Machine-learning estimates for materials that may not exist (not first-principles results):

Ag3CuNd8Cs4Se16 in Cm (temperature: 300) was studied in ML-r2SCAN+rVV10, where its directionally averaged lattice thermal conductivity κl at 300 K for a monoisotopic composition (Peierls–Boltzmann equation, r2SCAN) equals 0.81 W m-1 K-1.